Surrogate-model predictions for real and hypothetical materials (not calculations):

BaLa3Te4 [Cmmm], neutral La vacancy, La-rich
functional: ML-r²SCAN
formation enthalpy: 1.6 eV

manganese nickel nitride [Pm-3m, #221], neutral vacant N site, N-rich
functional: ML-r²SCAN
formation enthalpy: 1.4 eV

Au2Sn [P-3m1, #164], neutral vacant Au site, Au-rich
functional: ML-r²SCAN
formation enthalpy: 0.2 eV

Al8Re5Ni3Ru7 [Imma, #74], neutral vacant Al site, Al-rich
functional: ML-r²SCAN
formation enthalpy: 3.3 eV

RbPrO2 [I41/amd], neutral O vacancy, O-rich
functional: ML-r²SCAN
formation enthalpy: 6.6 eV

YNi3 [Pm-3m, #221], neutral vacant Ni site, Ni-rich
functional: ML-PBEsol
formation enthalpy: 0.4 eV

MnCoSn [P-62m], neutral Co vacancy, Co-rich
functional: ML-r²SCAN
formation enthalpy: 0.3 eV

BaMg2P2 [Pn-3m, #224], neutral vacant Ba site, Ba-rich
functional: ML-r2SCAN+rVV10
formation enthalpy: 5.2 eV

CsPS2 [C2/m, #12], neutral vacant P site, P-rich
functional: ML-r2SCAN+rVV10
formation enthalpy: 1.3 eV

Ca2FeOsO6 [Cm, #8], neutral vacant O site, O-rich
functional: ML-r2SCAN+U
formation enthalpy: 4.0 eV

Li3AcFeF8 [I41/a, #88], neutral vacant F site, F-rich
functional: ML-r²SCAN
formation enthalpy: 6.2 eV

BaPt5As [Cmme, #67], neutral vacant Pt site, Pt-rich
functional: ML-r²SCAN
formation enthalpy: 0.4 eV

BaSrRuO4 [I4mm, #107], neutral vacant Sr site, Sr-rich
functional: ML-r²SCAN
formation enthalpy: 5.5 eV

ScGeTe2Pd3 [P4/mmm, #123], neutral vacant Pd site, Pd-rich
functional: ML-r²SCAN
formation enthalpy: 0.8 eV

Mg3AlTlZn3Te8 [P-4, #81], neutral vacant Te site, Te-rich
functional: ML-r2SCAN+rVV10
formation enthalpy: 2.8 eV

Ti4V8Ag24Pd3 [R-3m, #166], neutral vacant Ag site, Ag-rich
functional: ML-r²SCAN
formation enthalpy: 0.8 eV